Estimates, from a fitted model

For each compound: ML-estimated energy gap [eV]; ML-estimated atomic volume [Å³]; ML-estimated modulus of compression [gigapascals]; ML-estimated formation enthalpy [eV per atom]; ML-estimated melting point [K]
Ca3Si0.43Ge0.57O is 0.81 21 67 -1.69 1847
Na2GdGa2PO8 is 5.22 13.5 78 -2.70 1485
potassium thulium sulfide KTmS4 is 2.48 23 43.4 -1.43 1210
cesium lanthanum zinc chloride Cs9La6Zn2Cl31 is 6.36 33 18.9 -2.48 954
Cs2In2SeTe3 is 2.06 41 15.2 -0.89 1013
LiAlGe1.4Si0.6O6 is 6.41 10.3 124 -2.68 1557
cesium terbium magnesium telluride CsTbMgTe3 is 2.07 37 19.8 -1.42 1435
Sn0.7Si0.3Se2 is 1.67 28 23.1 -0.46 889
titanium magnesium chromium oxide Ti4MgCrO10 is 1.75 11.0 172 -3.14 1951
zinc magnesium oxide Zn0.98Mg0.02O is 3.32 12.1 140 -1.83 2083
F6K2Te is 5.03 16.6 22.2 -2.59 778
gadolinium scandium sulfide Gd3.44Sc0.56S6 is 2.00 22 84 -2.31 1829
Ge0.75Si0.25O2 is 5.74 12.7 55 -2.26 1364
Sr0.93Eu1.07GeSe4 is 2.04 28 36.0 -1.51 1293
Cu4N3O14Rb3Se2 is 2.48 15.2 32.3 -0.87 758
copper phosphide CuP15 is 1.34 21 30.0 -0.06 759
zinc cobalt niobium oxide Zn0.08Co0.92Nb2O6 is 2.44 11.3 168 -2.55 1720
Ca2LuO6Sb is 4.20 12.8 154 -3.04 2445
europium ytterbium telluride Eu0.02Yb0.98Te [#225] is 1.73 32 45.2 -1.80 1992
V2Se3.75O1.25 is 0.56 20 29.8 -1.01 877
AsKP2S6 is 2.82 24 16.1 -0.56 709
SrMnFe2Ge2S8 is 1.63 21 48.5 -0.88 1246
NiS0.8Se0.2O4 is 4.21 11.0 83 -1.42 1210
sodium rubidium indium oxide Na0.25Rb0.75InO2 is 3.67 14.8 94 -1.86 1664
Cs2O14Sr3V4 is 3.03 17.4 38.8 -2.76 1287
Zn0.4Pb0.6Te0.45Se0.35S0.2 is 0.96 28 34.7 -0.52 1031
SrPNO2 is 5.84 13.6 79 -2.46 1578
sodium gallium selenide NaGaSe2 is 2.93 24 30.9 -1.02 1042
sodium ytterbium barium sulfide NaYbBaS3 [#63] is 2.67 25 46.3 -2.13 1658
thallium lithium fluoride Tl0.4Li0.6F [#225] is 5.30 13.7 39.1 -2.54 761
Nd4Co(SbSe5)2 is 0.75 25 60 -1.36 1369
O11P2Rb4Si2 is 6.91 15.2 46.8 -2.74 1296